Estimated by a model fitted to DFT

{"formula": "hexagonal Ru(10-11) on a rhombohedral RbHoSe2(10-11) substrate", "xc": "surrogate r2SCAN+rVV10", "remark": "this method failed a lab check: work of separation", "work of separation (WoS) [J m⁻²]": 1.51}
{"formula": "C15 YNi2(111) on a tetragonal Sn(100) substrate", "xc": "surrogate r2SCAN+rVV10", "work of separation (WoS) [J m⁻²]": 2.8}
{"formula": "Fe(110) on MoN(10−11) (δ-MoN structure)", "xc": "surrogate r2SCAN+rVV10", "remark": "this method has passed no lab check, and failed one on pairs that react", "interfacial cleavage energy [J m⁻²]": 4}
{"formula": "R-3m Tl2O(0001) on C2/c ZrMo2O8(11-1)", "xc": "surrogate r2SCAN+rVV10", "work of separation (WoS) [J m⁻²]": 0.37}